Surrogate-model predictions

Task: estimate the surrogate HSE06 result for a tantalum atom occupying a zirconium site paired with a F_i interstitial in zircon, ZrSiO4 (remark: shallow levels aren't counted).
Answer: energy of the -1/-2 transition above the valence band top 6.05 eV

Q: What does estimated HSE06 give for a Fe atom at an interstitial site beside Ti substituting for Zr in monoclinic ZrO2 in P21/c (remark: shallow levels aren't counted)?
A: The E_C − ε(+4/+3) is 4.98 eV.

Task: estimate the estimated HSE06 result for the P_Si-V_Si pair in 4H-SiC.
Answer: neutral binding energy 2.51 eV

Q: What does surrogate HSE06 give for Ba incorporated on the Al sublattice adjacent to vanadium at an interstitial site in alpha-Al₂O₃ in R-3c?
A: The binding energy (positive if they attract) (between neutral defects) is 5.63 eV.

Task: estimate the ML-estimated HSE06 result for La on Hf's site next to Na on Hf's site in o-HfO2 in Pca21.
Answer: binding energy of the -4 complex -0.3 eV

Q: What does ML-HSE06 give for the 1NN complex of Sr substituting for Hf with W substituting for Hf in HfZrO4 in Pc (an ordered alloy) (remark: shallow levels aren't counted)?
A: The transition level above valence band (-1/-2) is 3.86 eV.

Q: What does ML-estimated HSE06 give for a complex of a Ca atom occupying a Sn site and a Ti_Sn substitution in rutile SnO2 in P42/mnm?
A: The neutral-state association energy is 0.83 eV.

Q: What does ML-estimated HSE06 give for Ag substituting for Si with one K atom in an interstitial position as its nearest neighbour in diamond cubic Si (remark: shallow levels aren't counted)?
A: The E(0/-1) − E_VBM is 0.81 eV.

Q: What does estimated HSE06 give for the Hf_Ga-F_i pair in wurtzite GaN (remark: shallow levels aren't counted)?
A: The transition level above valence band (+2/+1) is 0.21 eV.

Task: estimate the surrogate HSE06 result for the -1 state of P on the N site paired with a N vacancy in Si3N4 (β-phase).
Answer: hopping barrier for long-range diffusion 5 eV

Task: estimate the estimated HSE06 result for a nearest-neighbor pair of a Na interstitial and Ti substituting for B in h-BN in P63/mmc.
Answer: neutral-state association energy 2.74 eV

Task: estimate the ML-HSE06 result for one N atom in place of a host O atom in the first coordination shell of a single C atom replacing O in tetragonal SrTiO3 (remark: shallow levels aren't counted).
Answer: +5/+3 level, VBM-referenced 1.9 eV

Q: What does ML-predicted HSE06 give for the Mn-on-Y substitution and Na at an interstitial site on neighbouring sites in bixbyite Y2O3?
A: The binding energy associated with Mn_Y(+2) + Na_i(+1) → Mn_Y–Na_i(+3) is -0.14 eV.

Task: estimate the ML-predicted HSE06 result for a vacancy left by a missing O atom as a nearest neighbour of a single Se atom replacing O in Si2N2O in Cmc21 (remark: shallow levels aren't counted).
Answer: -1/-2 thermodynamic level (from VBM) 5.8 eV

Q: What does ML-estimated HSE06 give for the H interstitial next to the Te-on-Ge substitution in germanium?
A: The binding energy for E_F pinned at the valence band's top is 0.41 eV.

Q: What does ML-predicted HSE06 give for the Cl_i-Fe_i pair in wurtzite AlN in P63mc?
A: The neutral complex dissociation energy is 1.38 eV.

Q: What does ML-predicted HSE06 give for Ta substituting for Si next to an empty Si lattice site in zircon-type HfSiO4?
A: The binding energy (positive if they attract) (Ta_Si(-1) + v_Si(-4) → Ta_Si–v_Si(-5)) is -0.51 eV.

Q: What does ML-estimated HSE06 give for Hf substituting for Ga next to W replacing an In atom in InGaZnO4 in P2/m (an ordered alloy) (remark: shallow levels aren't counted)?
A: The +3/+2 thermodynamic level (from VBM) is 2.32 eV.

Task: estimate the surrogate HSE06 result for a C_O substitution paired with an iodine atom occupying an oxygen site in rutile GeO2.
Answer: binding energy (positive if they attract) (Fermi level at the valence band's top) -1.76 eV

Q: What does ML-predicted r2SCAN give for the Cl_O-V_O pair with charge +3 in rock-salt MgO?
A: The migration enthalpy is 2.23 eV.

Task: estimate the ML-estimated HSE06 result for a nearest-neighbor pair of a Mn interstitial and an extra, interstitial Co atom in zinc-blende GaP.
Answer: binding energy (positive if they attract) (Co_i(0) + Mn_i(0) → Co_i–Mn_i(0)) 0.68 eV

Q: What does ML-predicted HSE06 give for the C_O-V_O pair in wurtzite ZnO?
A: The binding energy (positive if they attract) (Fermi level at mid-gap) is 0.38 eV.

Q: What does ML-HSE06 give for a complex of a single Mo atom replacing W and one Ti atom in place of a host W atom at nearest-neighbour separation in 2H-WS2 (remark: shallow levels aren't counted)?
A: The energy of the 0/-1 transition below the conduction band bottom is 1.36 eV.

Task: estimate the estimated HSE06 result for a complex of a Se_As substitution and a F atom at an interstitial site in zinc-blende GaAs.
Answer: binding energy (positive if they attract) (between neutral defects) 1.7 eV